Task: estimate the ML-r2SCAN, quasi-harmonic to first order result for Co<sub>3</sub>Ge<sub>16</sub>Y<sub>4</sub> (P4/mmm).
Answer: mean linear thermal expansion at 300 K by r2SCAN 13.8 10⁻⁶/K

Q: What does ML-r²SCAN give for a (01-11)-oriented surface of Ge<sub>4</sub>Y<sub>5</sub> (P3m1)?
A: The adsorption energy of H by r2SCAN is -1.03 eV.

Task: estimate the ML-r²SCAN result for Ta<sub>0.77</sub>Al<sub>0.19</sub>Si<sub>0.04</sub>O<sub>2.29</sub> glass (remark: a learned potential made the glass).
Answer: static dielectric constant 14.7

Task: estimate the ML-r²SCAN result for Al<sub>0.69</sub>Mg<sub>0.19</sub>Li<sub>0.12</sub>O<sub>1.285</sub> glass (remark: a learned potential made the glass).
Answer: static dielectric constant 8.4

Task: estimate the ML-r2SCAN+rVV10 result for Cu<sub>3</sub>Au (111) deposited on B-terminated aluminium diboride-structured VB<sub>2</sub> (0001) (remark: this method failed a lab check).
Answer: work of separation 3.11 J/m²

Task: estimate the ML-HSE06 result for MoO<sub>6</sub>Sr<sub>3</sub> (P-1).
Answer: predicted band gap 3.63 eV

Task: estimate the ML-r²SCAN result for CsMoSbO6 (P41).
Answer: bulk modulus 103 GPa

Q: What does ML-r2SCAN with HSE06 band edges give for the TiCu/6H-SiC (0001) metal-semiconductor junction (remark: this method failed a lab check)?
A: The electron barrier is 0.94 eV.

Task: estimate the ML-HSE06 with spin–orbit coupling result for an In<sub>0.25</sub>Ga<sub>0.75</sub>As<sub>0.375</sub>P<sub>0.625</sub>/Al<sub>0.625</sub>Ga<sub>0.375</sub>As<sub>0.625</sub>P<sub>0.375</sub> heterostructure on a (001) GaP substrate (remark: this method failed a lab check).
Answer: hole barrier from the first layer into the second 0.31 eV

Q: What does ML-r²SCAN give for an amorphous SiO<sub>2</sub>/HfO<sub>2</sub> gate stack with 75% Bi–25% Lu oxide dipole layer (remark: a learned potential made the glass; this method failed a lab check; the HfO2 is largely crystalline)?
A: The threshold shift is -0.619 V.

Q: What does ML-r2SCAN+rVV10 give for SiS<sub>2</sub> in bilayer form (remark: this method failed a lab check)?
A: The work of separation is 0.232 J/m².

Q: What does ML-r²SCAN give for AlLaPt<sub>2</sub> (P6<sub>3</sub>/mmc)?
A: The mean linear thermal expansion at 300 K is 10.2 ppm/K.

Q: What does ML-r²SCAN give for ordered Mg<sub>0.5</sub>Zn<sub>0.5</sub>Pd<sub>6</sub>Pt<sub>5</sub> (P3m1)?
A: The plasma frequency is 4.73 eV.

Q: What does ML-r2SCAN+rVV10 give for a Hf<sub>3</sub>Al<sub>3</sub>C<sub>5</sub> (0001)/La<sub>2</sub>O<sub>2</sub>Te (101) stack (remark: this method failed a lab check)?
A: The work of separation is 1.14 J/m².

Q: What does ML-r2SCAN+rVV10 give for Sn<sub>0.37</sub>In<sub>0.3</sub>Zn<sub>0.27</sub>Hf<sub>0.06</sub>O<sub>1.58</sub> glass (remark: a learned potential made the glass)?
A: The formation energy is -1.86 eV/atom.

Q: What does an ML model of a dielectric-dependent hybrid with spin–orbit coupling give for β-Al0.25In0.5Ga1.25O3/β-In0.25Ga1.75O3 on β-Al0.25Ga1.75O3(001) (remark: this method failed a lab check)?
A: The hole barrier from the first layer into the second is 0.18 eV.

Q: What does ML-r²SCAN give for a (111)-oriented surface of Al<sub>4</sub>Si (I4/mmm)?
A: The adsorption energy of F by r2SCAN is -1.59 eV.

Q: What does an ML model of a dielectric-dependent hybrid with spin–orbit coupling give for a β-Al<sub>1.25</sub>In<sub>0.5</sub>Ga<sub>0.25</sub>O<sub>3</sub>/β-Ga<sub>2</sub>O<sub>3</sub> heterostructure on a (−201) β-In<sub>0.5</sub>Ga<sub>1.5</sub>O<sub>3</sub> substrate (remark: this method failed a lab check)?
A: The electron barrier from the first layer into the second is -0.77 eV.

Task: estimate the ML-HSE06 result for a (001)-oriented surface of As<sub>3</sub>SbSe<sub>6</sub> (P2<sub>1</sub>) (from the bulk band edges).
Answer: ionization energy 5.61 eV

Task: estimate the ML-r²SCAN result for ordered SrZr<sub>0.5</sub>Ti<sub>0.5</sub>B<sub>2</sub>O<sub>6</sub> (Immm).
Answer: hole mass 2.44 m_e

Q: What does ML-r2SCAN and PBEsol give for Bi<sub>2</sub>La<sub>5</sub>S<sub>15</sub>Sc<sub>3</sub> (P-1)?
A: The static permittivity is 30.6.

Q: What does ML-r2SCAN+rVV10 give for ML PtS<sub>2</sub> contacted by Cu (111)?
A: The unrelaxed work of separation is 1.34 J/m².

Task: estimate the ML-HSE06 result for a Ba<sub>K</sub> center in potassium nitrite (KNO<sub>2</sub>) (Cm) (remark: further charges may be stable).
Answer: transition level above valence band (0/-1) 4.54 eV

Task: estimate the ML-r²SCAN result for a (201)-oriented surface of MnSiTc<sub>2</sub> (P4<sub>2</sub>/mmc).
Answer: surface energy 2.26 J/m2